{"formula": "amorphous Al96Si4 oxynitride with 46% N", "xc": "ML-r2SCAN+rVV10", "remark": "a learned potential made the glass", "E-modulus [GPa]": 199}
{"formula": "SnO2–Al2O3–GeO2 glass (72.5 mol% SnO2, 9.9 mol% Al2O3, 17.6 mol% GeO2)", "xc": "ML-r2SCAN+rVV10", "remark": "a learned potential made the glass", "E-modulus [GPa]": 126}
{"formula": "amorphous Bi76Ba24 oxide", "xc": "ML-r2SCAN+rVV10", "remark": "a learned potential made the glass", "E-modulus [GPa]": 34.1}
{"formula": "amorphous As4Se48S48", "xc": "ML-r2SCAN+rVV10", "remark": "a learned potential made the glass", "E-modulus [GPa]": 10.6}
{"formula": "amorphous Ga27Sb23Te50", "xc": "ML-r2SCAN+rVV10", "remark": "a learned potential made the glass", "E-modulus [GPa]": 28.6}
{"formula": "B0.59Ba0.18Si0.12Pb0.11O0.59N0.55 glass", "xc": "ML-r2SCAN+rVV10", "remark": "a learned potential made the glass", "E-modulus [GPa]": 52.7}
{"formula": "HfO2–Al2O3–SiO2 glass (61 mol% HfO2, 29.9 mol% Al2O3, 9.1 mol% SiO2)", "xc": "ML-r2SCAN+rVV10", "remark": "a learned potential made the glass", "E-modulus [GPa]": 148}
{"formula": "amorphous Pt39Zr35La26 oxide", "xc": "ML-r2SCAN+rVV10", "remark": "a learned potential made the glass", "E-modulus [GPa]": 91}
{"formula": "H49Si51 glass (1.373 g/cc)", "xc": "ML-r2SCAN+rVV10", "remark": "a learned potential made the glass", "E-modulus [GPa]": 27.8}
{"formula": "GeO2-HfO2-SiO2 glass (molar ratio 61:28:11)", "xc": "ML-r2SCAN+rVV10", "remark": "a learned potential made the glass", "E-modulus [GPa]": 69}
{"formula": "amorphous In33Se67", "xc": "ML-r2SCAN+rVV10", "remark": "a learned potential made the glass", "E-modulus [GPa]": 29.6}
{"formula": "non-crystalline Mo55Co45 (at.%)", "xc": "ML-r²SCAN", "remark": "a learned potential made the glass; the modulus is about 15% above a fully relaxed glass's", "E-modulus [GPa]": 170}
{"formula": "Ga2O3–Na2O glass (83 mol% Ga2O3, 17 mol% Na2O)", "xc": "ML-r2SCAN+rVV10", "remark": "a learned potential made the glass", "E-modulus [GPa]": 94}
{"formula": "Zr0.77La0.16B0.07O1.62N0.18 glass", "xc": "ML-r2SCAN+rVV10", "remark": "a learned potential made the glass", "E-modulus [GPa]": 123}
{"formula": "La0.74Al0.26O1.13N0.25 glass", "xc": "ML-r2SCAN+rVV10", "remark": "a learned potential made the glass", "E-modulus [GPa]": 83}
{"formula": "Ge26Se30S44 glass (at.%)", "xc": "ML-r2SCAN+rVV10", "remark": "a learned potential made the glass", "E-modulus [GPa]": 12.6}
{"formula": "Al2O3–SnO2–Ga2O3–ZnO glass (28.8 mol% Al2O3, 36 mol% SnO2, 15.1 mol% Ga2O3, 20.1 mol% ZnO)", "xc": "ML-r2SCAN+rVV10", "remark": "a learned potential made the glass", "E-modulus [GPa]": 132}
{"formula": "Ge14As21Sb41Se24 glass (at.%)", "xc": "ML-r2SCAN+rVV10", "remark": "a learned potential made the glass", "E-modulus [GPa]": 29.9}
{"formula": "Ge55Si28Sb17 glass (at.%)", "xc": "ML-r2SCAN+rVV10", "remark": "a learned potential made the glass", "E-modulus [GPa]": 75}
{"formula": "Si0.55Al0.3B0.15O0.71N0.71 glass", "xc": "ML-r2SCAN+rVV10", "remark": "a learned potential made the glass", "E-modulus [GPa]": 159}
{"formula": "amorphous Ge20Ag4Te76", "xc": "ML-r2SCAN+rVV10", "remark": "a learned potential made the glass", "E-modulus [GPa]": 22.2}
{"formula": "Si8Te92 glass (at.%)", "xc": "ML-r2SCAN+rVV10", "remark": "a learned potential made the glass", "E-modulus [GPa]": 18.3}
{"formula": "amorphous Fe54B16Co30", "xc": "ML-r²SCAN", "remark": "a learned potential made the glass; the modulus is about 15% above a fully relaxed glass's", "E-modulus [GPa]": 170}
{"formula": "amorphous Ge25Se48S27", "xc": "ML-r2SCAN+rVV10", "remark": "a learned potential made the glass", "E-modulus [GPa]": 12.7}
{"formula": "amorphous Hf88Si12 oxynitride with 5% N", "xc": "ML-r2SCAN+rVV10", "remark": "a learned potential made the glass", "E-modulus [GPa]": 143}
{"formula": "amorphous Si59B19Al18Cu4 oxide", "xc": "ML-r2SCAN+rVV10", "remark": "a learned potential made the glass", "E-modulus [GPa]": 61}
{"formula": "MgO–Al2O3–SiO2 glass (57.5 mol% MgO, 25 mol% Al2O3, 17.5 mol% SiO2)", "xc": "ML-r2SCAN+rVV10", "remark": "a learned potential made the glass", "E-modulus [GPa]": 123}
{"formula": "B0.78Si0.16Zr0.06O0.64N0.64 glass", "xc": "ML-r2SCAN+rVV10", "remark": "a learned potential made the glass", "E-modulus [GPa]": 91}
{"formula": "W27Si73 glass (at.%, 2.130 g/cc)", "xc": "ML-r2SCAN+rVV10", "remark": "a learned potential made the glass", "E-modulus [GPa]": 138}
{"formula": "amorphous In63Si37 oxide", "xc": "ML-r2SCAN+rVV10", "remark": "a learned potential made the glass", "E-modulus [GPa]": 91}
{"formula": "non-crystalline Ni74Au13B10P3 (at.%)", "xc": "ML-r²SCAN", "remark": "a learned potential made the glass; the modulus is about 15% above a fully relaxed glass's", "E-modulus [GPa]": 104}
{"formula": "TeO2–Ta2O5 glass (94.7 mol% TeO2, 5.3 mol% Ta2O5)", "xc": "ML-r2SCAN+rVV10", "remark": "a learned potential made the glass", "E-modulus [GPa]": 49.7}